Estimates from a network trained on simulations

When AcAgOS in R$\bar{3}$m is calculated with ML-r²SCAN+rVV10 shifted to the HSE06 gap, the refractive index at 589 nm is 2.54.
When AgSeO3F in C2/m is calculated with ML-r²SCAN+rVV10 shifted to the HSE06 gap, the refractive index at 589 nm is 1.80.
We ran ML-r²SCAN+rVV10 shifted to the HSE06 gap on thiourea phase I (thiocarbamide) and found that its refractive index at 589 nm is 1.86.
We ran ML-r²SCAN shifted to the HSE06 gap on K2Zn2OS2 in C2/m and found that its refractive index at 589 nm is 2.03.
When Mg$_4$Te$_3$Se in Cm is calculated with ML-r²SCAN+rVV10 shifted to the HSE06 gap, the refractive index at 589 nm is 2.36.
We ran ML-r²SCAN+rVV10 shifted to the HSE06 gap on Ba2TeO in P4/nmm and found that its refractive index at 589 nm is 2.34.
When NaFeV(P$_2$Se$_7$)$_2$ in P1 is calculated with ML-r²SCAN+U shifted to the HSE06 gap, the refractive index at 589 nm is 2.77.
When Sc2AlCl9 in P63cm is calculated with ML-r²SCAN+rVV10 shifted to the HSE06 gap, the refractive index at 589 nm is 1.79.
When AlAsBr in P$\bar{1}$ is calculated with ML-r²SCAN shifted to the HSE06 gap + spin-orbit coupling, the refractive index at 589 nm is 2.58.
When CsNaFe2Cl8 in P-1 is calculated with ML-r²SCAN+U+rVV10 shifted to the HSE06 gap, the refractive index at 589 nm is 1.79.
When Nb$_3$AsP$_6$O$_{24}$ in R3 is calculated with ML-r²SCAN shifted to the HSE06 gap, the refractive index at 589 nm is 1.93.
When MoLaCr$_2$O$_6$ in Pmn2$_1$ is calculated with ML-r²SCAN+U shifted to the HSE06 gap, the refractive index at 589 nm is 2.52.
We ran ML-r²SCAN+rVV10 shifted to the HSE06 gap on K$_3$Tl$_3$CdCl$_8$ in R$\bar{3}$m and found that its refractive index at 589 nm is 1.81.
We ran ML-r²SCAN+rVV10 shifted to the HSE06 gap on Dy$_3$Ag$_3$TeSe$_2$S$_3$ in P6$_3$/mmc and found that its refractive index at 589 nm is 3.12.
When Cs$_2$Ag$_2$SrI$_6$ in C2/m is calculated with ML-r²SCAN+rVV10 shifted to the HSE06 gap, the refractive index at 589 nm is 1.96.
We ran ML-r²SCAN+rVV10 shifted to the HSE06 gap on AcAgTeS in R-3m and found that its refractive index at 589 nm is 2.99.
We ran ML-r²SCAN+U shifted to the HSE06 gap on Cs2AgFeF6 in Fm-3m and found that its refractive index at 589 nm is 1.66.
When Ca$_2$LuNbO$_6$ in Pc is calculated with ML-r²SCAN shifted to the HSE06 gap, the refractive index at 589 nm is 2.05.
We ran ML-r²SCAN+rVV10 shifted to the HSE06 gap on C$_{14}$H$_{14}$LiSb$_4$O$_6$ in P$\bar{1}$ and found that its refractive index at 589 nm is 2.09.
We ran ML-r²SCAN shifted to the HSE06 gap on YSm(PO4)2 in P-1 and found that its refractive index at 589 nm is 1.77.
We ran ML-r²SCAN shifted to the HSE06 gap on Pr$_2$Hf$_2$O$_7$ in P4$_1$2$_1$2 and found that its refractive index at 589 nm is 2.05.
We ran ML-r²SCAN+rVV10 shifted to the HSE06 gap on Tl$_5$O$_5$Br in Pmn2$_1$ and found that its refractive index at 589 nm is 2.74.
We ran ML-r²SCAN shifted to the HSE06 gap on Gd2MoO6 in I41/acd and found that its refractive index at 589 nm is 2.20.
When In$_4$SiSe$_8$ in R3m is calculated with ML-r²SCAN shifted to the HSE06 gap, the refractive index at 589 nm is 3.11.